Estimates for ideal, clean interfaces

{"formula": "film of radium (110) on tin (110)", "xc": "ML-r²SCAN+rVV10", "interface separation energy [J m⁻²]": 1.6}
{"formula": "Pm-3m ZrRh3(100) on F-43m GaAs(100)", "xc": "ML-r²SCAN+rVV10", "remark": "this method failed a lab check: work of separation", "interface separation energy [J m⁻²]": 3.6}
{"formula": "P4/mmm MnIr(101) on Pm-3m Sc3InN(100)", "xc": "ML-r²SCAN+rVV10", "interface separation energy [J m⁻²]": 3.2}
{"formula": "film of Hf3Al3C5 (0001) on titanium monoxide (20-1)", "xc": "ML-r²SCAN+rVV10", "interface separation energy [J m⁻²]": 2.3}
{"formula": "CuZn (110) deposited on beryllium oxide (11−20) (wurtzite type)", "xc": "ML-r²SCAN+rVV10", "remark": "this method failed a lab check: a work of adhesion's change between two substrates", "work of interfacial separation per unit area [J m⁻²]": 0.5}
{"formula": "Amm2 BaTiO3(100) on R-3m LaCuO2(01-12)", "xc": "ML-r²SCAN+rVV10", "interface separation energy [J m⁻²]": 1.5}
{"formula": "film of YPd3 (111) on silver (110)", "xc": "ML-r²SCAN+rVV10", "interface separation energy [J m⁻²]": 2.4}
{"formula": "film of Pd16S7 (110) on TiRu (110)", "xc": "ML-r²SCAN+rVV10", "interface separation energy [J m⁻²]": 3.9}
{"formula": "film of TiW (110) [bcc (110)] on Pd16S7 (110)", "xc": "ML-r²SCAN+rVV10", "interface separation energy [J m⁻²]": 4.4}
{"formula": "Cmcm Hf3AlN(010) on P63/mmc Ti2GaN(0001)", "xc": "ML-r²SCAN+rVV10", "interface separation energy [J m⁻²]": 4}
{"formula": "lanthanum (001) deposited on zirconium monosilicide (210) (FeB type)", "xc": "ML-r²SCAN+rVV10", "remark": "this method has passed no lab check, and failed one on pairs that react", "work of interfacial separation per unit area [J m⁻²]": 2.3}
{"formula": "film of diiron boride (101) on sodium fluoride (100)", "xc": "ML-r²SCAN+rVV10", "remark": "this method failed a lab check: work of separation", "interface separation energy [J m⁻²]": 0.6}
{"formula": "Im-3m Ta(110) on Fd-3m C(110)", "xc": "ML-r²SCAN+rVV10", "remark": "this method failed a lab check: work of separation", "interface separation energy [J m⁻²]": 6}
{"formula": "film of ZrRh3 (100) on Al5C3N (0001)", "xc": "ML-r²SCAN+rVV10", "remark": "this method failed a lab check: work of separation", "interface separation energy [J m⁻²]": 3}
{"formula": "film of aluminum (111) on Co2MnSn (111)", "xc": "ML-r²SCAN+rVV10", "interface separation energy [J m⁻²]": 4}
{"formula": "Fd-3m LuIr2(100) on P63/mmc RhTe(10-10)", "xc": "ML-r²SCAN+rVV10", "interface separation energy [J m⁻²]": 2.2}